monolayer ZrS2 on Ir(100) / ML-r2SCAN+rVV10 / unrelaxed work of separation: 2.34 J/m²
1L ZrS$_{2}$ on an AuAl$_{2}$(111) electrode / ML-r2SCAN+rVV10 / unrelaxed work of separation: 1.03 J/m²
1L Bi$_{2}$Te$_{3}$ on an Y(0001) electrode / ML-r2SCAN+rVV10 / unrelaxed work of separation: 3.52 J/m²
monolayer MoSSe (Se side down) on Sb(0001) / ML-r2SCAN+rVV10 / unrelaxed work of separation: 0.24 J/m²